Estimates for ideal, clean interfaces

ML-estimated r2SCAN+rVV10 gives the Pb-terminated PbTiO3(100)/RuAl(110) interface (remark: this method failed a lab check: a work of adhesion's change between two substrates) a work of separation (WoS) of 1.2 J/m^2. ML-estimated r2SCAN+rVV10 predicts that orthorhombic BaZnF4(010) with a hexagonal LiPd(0001) overlayer (remark: this method failed a lab check: work of separation) has a work of interfacial separation of 0.8 J/m^2. ML-estimated r2SCAN+rVV10 predicts that Pmmn Cu3Al(001) on R-3m RbSmO2(10-14) (remark: this method failed a lab check: work of separation) has a work of interfacial separation of 1 J/m^2. ML-estimated r2SCAN+rVV10 gives rhombohedral RbSmS2(10-14) with a tetragonal Co2B(101) overlayer (remark: this method failed a lab check: work of separation) a work of interfacial separation of 1.4 J/m^2. ML-estimated r2SCAN+rVV10 gives MoSi2-type OsAl2(001) with a monoclinic TaON(100) overlayer a work of interfacial separation of 2.4 J/m^2. ML-estimated r2SCAN+rVV10 predicts that α-Ga(001) with a face-centered cubic Al(110) overlayer has a work of interfacial separation of 1.5 J/m^2. ML-estimated r2SCAN+rVV10 predicts that C49 ZrSi2(001) with a hexagonal Ho(0001) overlayer has a work of interfacial separation of 3 J/m^2. ML-estimated r2SCAN+rVV10 gives F-43m TiCoSb(110) on Pnnm InS(100) a work of interfacial separation of 1.7 J/m^2. ML-estimated r2SCAN+rVV10 gives cubic Rb2S(110) with a ReO3-type ScF3(110) overlayer a work of interfacial separation of 1.1 J/m^2. ML-estimated r2SCAN+rVV10 gives cubic Ta3Al2C(110) with an orthorhombic FeAl6(001) overlayer a work of interfacial separation of 3.8 J/m^2. ML-estimated r2SCAN+rVV10 gives orthorhombic BaPd(010) with a tetragonal Nb3B2(100) overlayer a work of interfacial separation of 2.1 J/m^2. ML-estimated r2SCAN+rVV10 predicts that tetragonal ZrH2(101) with a hexagonal C(0001) overlayer has a work of interfacial separation of 0.4 J/m^2. ML-estimated r2SCAN+rVV10 predicts that rock-salt NiO(100) with a L12 ThRh3(100) overlayer (remark: this method failed a lab check: work of separation) has a work of interfacial separation of 2.2 J/m^2. ML-estimated r2SCAN+rVV10 gives orthorhombic Cu3Ge(001) with a FeB-type ZrGe(010) overlayer a work of interfacial separation of 2.4 J/m^2. ML-estimated r2SCAN+rVV10 predicts that Pnma PtSi(101) on Cmce P(010) (remark: this method failed a lab check: work of separation) has a work of interfacial separation of 1 J/m^2. ML-estimated r2SCAN+rVV10 gives orthorhombic P2O5(100) with a hexagonal Tc(10-11) overlayer (remark: this method failed a lab check: work of separation) a work of interfacial separation of 0.7 J/m^2. ML-estimated r2SCAN+rVV10 gives rhombohedral NdAlO3(01-12) with a tetragonal Ba3SiO5(001) overlayer a work of interfacial separation of 2.3 J/m^2. ML-estimated r2SCAN+rVV10 gives monoclinic Ta2O5(100) with a face-centered cubic Rh(111) overlayer (remark: this method failed a lab check: work of separation) a work of interfacial separation of 1.6 J/m^2. ML-estimated r2SCAN+rVV10 gives the PdCoO2(01−12)/Ca(111) interface (remark: this method has passed no lab check, and failed one on pairs that react) a work of separation (WoS) of 2.6 J/m^2. ML-estimated r2SCAN+rVV10 predicts that hexagonal YSF(0001) with a hexagonal NbAu2(10-10) overlayer (remark: this method failed a lab check: work of separation) has a work of interfacial separation of 1.4 J/m^2. ML-estimated r2SCAN+rVV10 predicts that P6/mmm LaGa2(0001) on Fm-3m Au(100) has a work of interfacial separation of 2.9 J/m^2. ML-estimated r2SCAN+rVV10 gives Pm-3m ScF3(110) on Pm-3m RbMnF3(100) a work of interfacial separation of 0.9 J/m^2. ML-estimated r2SCAN+rVV10 predicts that Fm-3m HoN(100) on Fm-3m NaF(100) has a work of interfacial separation of 0.5 J/m^2. ML-estimated r2SCAN+rVV10 predicts that TiN(001) on Al2SiO5(001) (andalusite structure) (remark: this method failed a lab check: a work of adhesion's change between two substrates) has a work of separation (WoS) of 0.9 J/m^2. ML-estimated r2SCAN+rVV10 gives trigonal PtS2(0001) with a hexagonal Tm(0001) overlayer (remark: this method failed a lab check: work of separation) a work of interfacial separation of 3.2 J/m^2. ML-estimated r2SCAN+rVV10 predicts that cubic AlP(100) with a hexagonal LaCu2(10-11) overlayer (remark: this method failed a lab check: work of separation) has a work of interfacial separation of 2.1 J/m^2. ML-estimated r2SCAN+rVV10 predicts that orthorhombic AlO2H(100) with a hexagonal Zn(0001) overlayer (remark: this method failed a lab check: work of separation) has a work of interfacial separation of 0.3 J/m^2. ML-estimated r2SCAN+rVV10 predicts that tetragonal PdHg(111) with a rhombohedral Ni3Se2(10-11) overlayer has a work of interfacial separation of 1.6 J/m^2. ML-estimated r2SCAN+rVV10 gives cubic ScAl3(100) with a cubic Fe(110) overlayer a work of interfacial separation of 3.8 J/m^2. ML-estimated r2SCAN+rVV10 predicts that rhombohedral Y2C(0001) with a face-centered cubic Pd(100) overlayer has a work of interfacial separation of 4.2 J/m^2. ML-estimated r2SCAN+rVV10 predicts that the Si2N2O(110)/Y(0001) interface (remark: this method failed its lab check) has a work of separation (WoS) of 2.8 J/m^2. ML-estimated r2SCAN+rVV10 gives oP10-CrB4(101) with a cubic MgAu(111) overlayer a work of interfacial separation of 2.1 J/m^2.